Surrogate-model predictions

| crystal | symmetry | system | method | remark | result |
|---|---|---|---|---|---|
| alpha-Al2O3 | - | interstitial Co paired with interstitial vanadium | surrogate HSE06 | shallow levels aren't counted | ε(+4/+5) − Ev 1.56 eV |
| monoclinic ZrO2 | - | Ti at a Zr site beside Ti on the Zr site | ML-predicted HSE06 | shallow levels aren't counted | transition level above valence band (0/-1) 3.68 eV |
| α-quartz SiO2 | - | complex of a Fe_Si substitution and an extra, interstitial C atom | ML-predicted HSE06 | shallow levels aren't counted | transition level above valence band (0/-1) 4.84 eV |
| 4H-SiC | - | Mg_Si-F_i complex | estimated HSE06 | shallow levels aren't counted | transition level above valence band (-1/-3) 2.28 eV |
| Si-I | - | nearest-neighbour configuration of an interstitial Fe atom and Te at a site normally held by Si | ML-HSE06 | shallow levels aren't counted | (+2/+1) level measured from the valence band maximum 0.56 eV |
| monoclinic HfO2 | - | Ni at a site normally held by Hf and an extra Fe atom between lattice sites side by side | ML-estimated HSE06 | shallow levels aren't counted | transition level above valence band (-3/-4) 5.64 eV |
| InGaZnO4 | P2/m | nearest-neighbour configuration of an extra Li atom between lattice sites and S occupying one O site, an ordered alloy | surrogate HSE06 | shallow levels aren't counted | ε(+5/+3) above the valence band maximum 0.26 eV |
| anatase TiO2 | - | first-neighbour pair formed by the Cr_i defect and Fe at a site normally held by Ti | ML-estimated HSE06 | shallow levels aren't counted | energy of the +1/0 transition above the valence band top 2.73 eV |
| HfZrO4 | Pc | complex of Ag at a Hf site and a Zr vacancy, an ordered alloy | surrogate HSE06 | shallow levels aren't counted | -3/-4 thermodynamic level (from VBM) 2.24 eV |
| wurtzite GaN | - | substitutional Hf on the Ga site immediately neighbouring a single C atom replacing N | ML-estimated HSE06 | shallow levels aren't counted | +1/0 thermodynamic level (from VBM) 0.32 eV |
| zircon, ZrSiO4 | - | cadmium substituting for zirconium next to a Fe_Si substitution | ML-estimated HSE06 | shallow levels aren't counted | +1/0 thermodynamic level (from VBM) 0.49 eV |
| C | Fd-3m | one Te atom in place of a host C atom directly beside one F atom in an interstitial position | ML-estimated HSE06 | shallow levels aren't counted | transition level above valence band (+1/0) 3.88 eV |